Estimates, from a fitted model

Each compound, then its ML-estimated formation enthalpy per atom [eV/atom]
Rb₂PtF₄: -2.31
P₃N₂ (space group P4/mbm): -0.01
TeBr₅: -0.34
Li₂SiF₆: -3.43
Bi4Cl2O5: -1.33
Tb6I4Te2: -1.38
O29Te10 (space group P2/m): -1.01
Ho₂Cu₂Hg₂O₇: -1.91